These calculated values have been blurred a little, so none is exact

approximate HSE06 gives a strontium dopant on a lanthanum site next to a nitrogen dopant on an oxygen site in rhombohedral LAO (remark: the host may rearrange around N_O–Sr_La(+1)) an E(+1/-1) - E_VBM of 1.33 eV. approximate HSE06 gives O vacancy in cubic Sc2O3 in Ia-3 (remark: at or just beyond a band edge in HSE06) an E(-1/-2) - E_VBM of 5.56 eV. approximate HSE06 predicts that an indium vacancy defect next to a silicon dopant on a gallium site in monoclinic InGaZnO₄ (IGZO) in P2/m, monoclinic (atomically ordered alloy) (remark: Si_Ga–v_In(+1) can rearrange into a lower defect; the host may rearrange around Si_Ga–v_In(+1); Si_Ga–v_In can rearrange into a lower defect) has an E(+1/-1) - E_VBM of 1.41 eV. approximate HSE06 gives fluorine at an interstitial site next to fluorine at an interstitial site in Ge (germanium) an E(0/-2) - E_VBM of 0.92 eV. approximate HSE06 gives N on Se's site next to a vacancy of W in 2H-WSe2 in P63/mmc an E(-1/-2) - E_VBM of 0.55 eV. approximate HSE06 gives a sulfur dopant on an oxygen site next to a sulfur dopant on an oxygen site in low quartz (silica) (remark: at or just beyond a band edge in HSE06) an E(0/-1) - E_VBM of 8.11 eV. approximate HSE06 predicts that a tungsten dopant on a molybdenum site next to a carbon dopant on a sulfur site in 2H-molybdenum disulphide in P6₃/mmc, hexagonal has an E(0/-1) - E_VBM of 0.06 eV. approximate HSE06 predicts that a fluorine dopant on an oxygen site next to an aluminum dopant on a titanium site in rutile (titanium dioxide) (remark: sensitive to the host's soft mode) has an E(+1/0) - E_VBM of 0.38 eV. approximate HSE06 gives Zr on Hf's site next to interstitial O in monoclinic HfO2 in P21/c an E(0/-2) - E_VBM of 2.47 eV. approximate HSE06 gives a zinc dopant on an aluminum site next to a nitrogen dopant on an oxygen site in alpha-aluminum oxide (remark: the host may rearrange around N_O–Zn_Al(+3)) an E(+3/+2) - E_VBM of 1.3 eV. approximate HSE06 predicts that an oxygen vacancy defect in cubic cerium dioxide (remark: a lower state of v_O(0) may be missing; a lower state of v_O(+1) may be missing) has an E(+1/0) - E_VBM of 3.37 eV. approximate HSE06 predicts that hydrogen at an interstitial site next to a scandium dopant on a magnesium site in MgO (magnesium oxide) has an E(+2/0) - E_VBM of 4.33 eV.